Estimated by a model fitted to DFT

* ZB AsGa, Al substituting for Ga complexed with Y substituting for Ga (Al_Ga–Y_Ga): ML-predicted hybrid DFT (HSE06) binding energy (positive if they attract) (between neutral defects) 0.01 eV
* CuAu-type In0.5Ga0.5As, C substituting for In complexed with Nb substituting for Ga (C_In–Nb_Ga), an ordered alloy: surrogate hybrid DFT (HSE06) binding energy (positive if they attract) (between neutral defects) 0.35 eV
* 4H-CSi, K interstitial defect complexed with a vanadium interstitial defect: ML-predicted hybrid DFT (HSE06) binding energy (positive if they attract) (Fermi level at mid-gap) 0.05 eV
* C in Fd-3m, Ba on C's site next to interstitial Li: ML-estimated hybrid DFT (HSE06) (remark: shallow levels aren't counted) transition level below conduction band (+2/+1) 5.12 eV
* zinc-blende InP in F-43m, Cl substituting for P complexed with Si substituting for In (Cl_P–Si_In): ML-hybrid DFT (HSE06) (remark: shallow levels aren't counted) transition level below conduction band (+3/+1) 0.75 eV
* diamond cubic Si in Fd-3m, substitutional As impurity complexed with a Cu interstitial defect (As_Si–Cu_i): estimated hybrid DFT (HSE06) binding energy (positive if they attract) (between neutral defects) 0.43 eV
* beta-Si3N4 in P63/m, O on N's site next to interstitial C: ML-predicted hybrid DFT (HSE06) (remark: shallow levels aren't counted) transition level below conduction band (+2/+1) 5.16 eV
* o-HfO2 in Pca2_1, vacant O site complexed with a Ni interstitial defect (Va_O–Ni_i): ML-hybrid DFT (HSE06) binding energy (positive if they attract) (between neutral defects) 1.05 eV
* hexagonal GaN, Li substituting for Ga complexed with a vacant Ga site (Li_Ga–Va_Ga): ML-hybrid DFT (HSE06) binding energy (positive if they attract) (Li_Ga(-2) + v_Ga(-1) → Li_Ga–v_Ga(-3)) -0.49 eV
* monoclinic O2Zr, interstitial N (N_i) diffusion, q = -1: surrogate hybrid DFT (HSE06) migration barrier 2.14 eV
* diamond-cubic Ge in Fd-3m, Se on Ge's site next to interstitial K: estimated hybrid DFT (HSE06) binding energy (positive if they attract) (Se_Ge(+2) + K_i(+1) → Se_Ge–K_i(+3)) -0.46 eV
* MgO in Fm-3m, F substituting for O complexed with Zn substituting for Mg (F_O–Zn_Mg): ML-predicted hybrid DFT (HSE06) (remark: shallow levels aren't counted) transition level above valence band (+2/+1) 0.4 eV
* β-Ga2O3 in C2/m, Mg substituting for Ga complexed with Si substituting for O (Mg_Ga–Si_O): ML-hybrid DFT (HSE06) binding energy (positive if they attract) (Mg_Ga(-1) + Si_O(-1) → Mg_Ga–Si_O(-2)) -0.81 eV
* zinc-blende CdTe, P substituting for Te complexed with Ti substituting for Cd (P_Te–Ti_Cd): ML-hybrid DFT (HSE06) binding energy (positive if they attract) (between neutral defects) 1.38 eV
* rhombohedral LaAlO3 in R-3c, Mn on Al's site next to Na on La's site: ML-predicted hybrid DFT (HSE06) (remark: shallow levels aren't counted) transition level above valence band (-1/-2) 2.14 eV
* quartz (O2Si) in P3_221, H interstitial defect complexed with a K interstitial defect (H_i–K_i): ML-hybrid DFT (HSE06) (remark: shallow levels aren't counted) transition level above valence band (+2/0) 3.71 eV
* zircon-type HfO4Si, Ga substituting for Si complexed with a vanadium interstitial defect: estimated hybrid DFT (HSE06) binding energy (positive if they attract) (Ga_Si(-1) + vanadium_i(-2) → Ga_Si–vanadium_i(-3)) -0.13 eV
* 2H-WSe2 in P63/mmc, Nb on W's site next to Si on W's site: estimated hybrid DFT (HSE06) binding energy (positive if they attract) (Nb_W(-1) + Si_W(0) → Nb_W–Si_W(-1)) 0 eV
* rutile GeO2 in P42/mnm, As on Ge's site next to C on O's site: ML-predicted hybrid DFT (HSE06) binding energy (positive if they attract) (As_Ge(+1) + C_O(+4) → As_Ge–C_O(+5)) -0.56 eV
* ordered Hf0.5Zr0.5O2 in Pc, F substituting for O complexed with a C interstitial defect (F_O–C_i), an ordered alloy: surrogate hybrid DFT (HSE06) binding energy (positive if they attract) (F_O(+1) + C_i(0) → F_O–C_i(+1)) 0.24 eV
* wurtzite AlN in P63mc, Nb on Al's site next to interstitial Co: estimated hybrid DFT (HSE06) (remark: shallow levels aren't counted) transition level above valence band (+2/+1) 2.97 eV
* cubic In2O3, Ga substituting for In complexed with a N interstitial defect (Ga_In–N_i): estimated hybrid DFT (HSE06) binding energy (positive if they attract) (Ga_In(0) + N_i(-1) → Ga_In–N_i(-1)) 0.28 eV
* cassiterite (O2Sn), Ca substituting for Sn complexed with Si substituting for Sn (Ca_Sn–Si_Sn): ML-estimated hybrid DFT (HSE06) (remark: shallow levels aren't counted) transition level above valence band (+1/0) 0.61 eV
* cubic O3Y2 in Ia-3, Ag substituting for Y complexed with Zr substituting for Y (Ag_Y–Zr_Y): ML-hybrid DFT (HSE06) (remark: shallow levels aren't counted) transition level above valence band (+1/0) 1.01 eV
* zircon-type O4SiZr, Lu substituting for Zr complexed with a H interstitial defect (Lu_Zr–H_i): estimated hybrid DFT (HSE06) (remark: shallow levels aren't counted) transition level above valence band (0/-2) 5.08 eV
* wurtzite OZn, interstitial Zr (Zr_i) diffusion, q = +2: ML-DFT (r2SCAN) migration barrier 1.18 eV
* cubic O3Sc2 in Ia-3, As substituting for O complexed with La substituting for Sc (As_O–La_Sc): surrogate hybrid DFT (HSE06) binding energy (positive if they attract) (As_O(-1) + La_Sc(0) → As_O–La_Sc(-1)) 0.25 eV
* sapphire (Al2O3), Be substituting for Al complexed with Hf substituting for Al (Be_Al–Hf_Al): surrogate hybrid DFT (HSE06) (remark: shallow levels aren't counted) transition level above valence band (+1/0) 0.74 eV
* orthorhombic NiSi, vacancy-mediated Zn diffusion on the Si sublattice: ML-predicted DFT (r2SCAN) migration barrier 1.78 eV
* hexagonal BN, Ga substituting for B complexed with Nb substituting for B (Ga_B–Nb_B): ML-hybrid DFT (HSE06) (remark: shallow levels aren't counted) transition level above valence band (+1/0) 2.68 eV
* zinc-blende SZn, interstitial Al (Al_i) diffusion, q = -1: ML-DFT (r2SCAN) migration barrier 1.01 eV
* fcc Au, vacancy-mediated Co diffusion on the Au sublattice: ML-estimated DFT (r2SCAN) migration barrier 0.73 eV